ML estimates (not first-principles results)

ML-DFT-r2SCAN run on intermetallic LaAg4Sn2Pt (space group I4/mmm, No. 139) finished: maximum plasma energy ħω_p = 4.7 eV
ML-DFT-r2SCAN run on LaY2As3 (space group P4/mmm) finished: maximum plasma energy ħω_p = 1.3 eV
ML-DFT-r2SCAN run on Sc4Ga2N (scandium gallium nitride) (space group I4/mmm, No. 139) finished: maximum plasma energy ħω_p = 2.3 eV
ML-DFT-r2SCAN run on Sr2Rh2Ir (space group Immm) finished: maximum plasma energy ħω_p = 5.9 eV
ML-DFT-r2SCAN run on intermetallic V5Ir4Rh (space group P4/mmm, No. 123) finished: maximum plasma energy ħω_p = 6.3 eV
ML-DFT-r2SCAN run on Sb5InC8 (space group R-3m, No. 166) finished: maximum plasma energy ħω_p = 3.4 eV
ML-r²SCAN+rVV10 run on BaLaI (barium lanthanum iodide) (space group P3m1, No. 156) finished: maximum plasma energy ħω_p = 1.5 eV
ML-DFT-r2SCAN run on Ca2LaAl2O7 (space group I4/mmm) finished: maximum plasma energy ħω_p = 1.8 eV
ML-DFT-r2SCAN run on Ge3AgIn12 (space group I-4m2, No. 119) finished: maximum plasma energy ħω_p = 6.0 eV
ML-DFT-r2SCAN run on LaRh2GaSi (lanthanum rhodium gallium silicide) (space group P4/nmm, No. 129) finished: maximum plasma energy ħω_p = 4.5 eV
ML-DFT-r2SCAN run on La6AlZn10Si7 (lanthanum aluminum zinc silicide) (space group C2/m, No. 12) finished: maximum plasma energy ħω_p = 2.7 eV
ML-DFT-r2SCAN run on intermetallic Ca2Ti16Al (space group R3m, No. 160) finished: maximum plasma energy ħω_p = 1.6 eV
ML-r²SCAN+rVV10 run on Y2TaS5 (space group R-3m) finished: maximum plasma energy ħω_p = 2.5 eV
ML-DFT-r2SCAN run on La2Te (lanthanum telluride) (space group Immm, No. 71) finished: maximum plasma energy ħω_p = 3.9 eV
ML-DFT-r2SCAN run on intermetallic FeNi3Rh (space group P1, No. 1) finished: maximum plasma energy ħω_p = 4.9 eV
ML-DFT-r2SCAN run on YAlSi (space group Cmcm) finished: maximum plasma energy ħω_p = 5.0 eV
ML-DFT-r2SCAN run on Ti4Co4Si5W4 (space group Immm, No. 71) finished: maximum plasma energy ħω_p = 2.3 eV
ML-DFT-r2SCAN run on intermetallic NbPdAg2 (space group Pmmn, No. 59) finished: maximum plasma energy ħω_p = 5.2 eV
ML-DFT-r2SCAN run on LaAl3Ge2 (space group C2/m) finished: maximum plasma energy ħω_p = 3.9 eV
ML-DFT-r2SCAN run on intermetallic Co4Ni4Cu (space group P4/nmm, No. 129) finished: maximum plasma energy ħω_p = 6.6 eV
ML-DFT-r2SCAN run on Ca2Zr7Al4Zn4Pt (space group P-4m2, No. 115) finished: maximum plasma energy ħω_p = 2.4 eV
ML-DFT-r2SCAN run on OsAl15C8 (osmium aluminum carbide) (space group P3m1, No. 156) finished: maximum plasma energy ħω_p = 2.9 eV
ML-DFT-r2SCAN run on intermetallic Hf4RhNi3 (space group Pmmm, No. 47) finished: maximum plasma energy ħω_p = 5.3 eV
ML-DFT-r2SCAN run on La4Al2N (space group I4/mmm) finished: maximum plasma energy ħω_p = 2.6 eV
ML-DFT-r2SCAN run on Zn2Ga6Si6Tc3Pd (space group C2/m, No. 12) finished: maximum plasma energy ħω_p = 3.2 eV
ML-DFT-r2SCAN run on MgCoRuP2 (magnesium cobalt ruthenium phosphide) (space group I-4m2, No. 119) finished: maximum plasma energy ħω_p = 4.1 eV
ML-DFT-r2SCAN run on Rh4ZnGe (rhodium zinc germanide) (space group C2/m, No. 12) finished: maximum plasma energy ħω_p = 5.4 eV
ML-r²SCAN+rVV10 run on Sr6EuAl3Cd6O7 (space group P4/mmm) finished: maximum plasma energy ħω_p = 3.1 eV
ML-DFT-r2SCAN run on SrRh5InAs2 (strontium rhodium indium arsenide) (space group P4/mmm, No. 123) finished: maximum plasma energy ħω_p = 3.9 eV
ML-DFT-r2SCAN run on Zr6MgSe2 (zirconium magnesium selenide) (space group P-62m, No. 189) finished: maximum plasma energy ħω_p = 2.2 eV
ML-DFT-r2SCAN run on intermetallic Zn12Au (space group I4/mmm, No. 139) finished: maximum plasma energy ħω_p = 7.7 eV
ML-DFT-r2SCAN run on intermetallic La3Rh2Co2 (space group Pbcm, No. 57) finished: maximum plasma energy ħω_p = 1.9 eV